Neural-network predictions for materials that may not exist (not simulated directly).

P-3m1 SrMg2Sb2(0001) covered by P-3m1 CaI2(0001) | ML-r2SCAN+rVV10 (remark: this method failed a lab check) | work of separation 0.2 J m⁻²
R-3c Ga2O3(0001) covered by I4/mmm ZrH2(101) | ML-r2SCAN+rVV10 (remark: this method failed a lab check) | work of separation 1.5 J m⁻²
Pnma GdAlO3(001) covered by Ama2 Sr2GeSe4(100) | ML-r2SCAN+rVV10 (remark: this method failed a lab check) | work of separation 0.8 J m⁻²
R-3m Bi2Se3(0001) covered by Ccce AuSn4(010) | ML-r2SCAN+rVV10 (remark: this method failed a lab check) | work of separation 0.4 J m⁻²